compound; space group; case; functional; remark; result
elpasolite Cs₂KGdCl₆; -; -; ML-r2SCAN+rVV10; -; electron effective mass 18 electron masses
amorphous P47Ge27Y26 oxide; -; -; ML-r2SCAN; a learned potential made the glass; static dielectric constant 8
Ni3Sn-type GdAl₃; -; (0001) slab; ML-r2SCAN; -; surface energy 1.3 J/m²
amorphous Co–W–B (68 at.% Co, 18 at.% W and 14 at.% B); -; -; ML-r2SCAN; a learned potential made the glass; formation energy 0.1 eV/atom
PtHf₂S₅; C2/m; neutral point defect V_Hf, Hf-rich conditions; ML-r2SCAN+rVV10; -; formation energy 7.3 eV
Bi₆TeO₁₂; R3̄; point defect Sn_Bi, under the most favorable growth conditions for the defect; ML-r2SCAN+rVV10 with HSE06 band edges; further charges may be stable; formation energy with Fermi level in mid gap 1.6 eV
TaMn₇Ge₁₆; P6̄2m; -; ML-r2SCAN; -; estimated band gap 0.0 eV
amorphous Ge–Si–Te–Se (45 at.% Ge, 27 at.% Si, 15 at.% Te and 13 at.% Se); -; -; ML-r2SCAN+rVV10; a learned potential made the glass; density 4.5 g/cm³
amorphous In17Ge22Se42S19; -; -; ML-r2SCAN+rVV10; a learned potential made the glass; Young's modulus 27 GPa
amorphous Ga–Ge–Si–S (15 at.% Ga, 18 at.% Ge, 8 at.% Si and 59 at.% S); -; -; ML-r2SCAN with HSE06's shift; "a learned potential made the glass; this method failed a lab check"; estimated Tauc gap 2.2 eV
Ce₃Th₁₀Zn₄Si₈; C2/c; -; ML-r2SCAN; -; plasma frequency 1.5 eV
AlAmTeO6; P-31c; -; ML-r2SCAN; without LO-TO splitting; highest zone-center phonon 736 cm⁻¹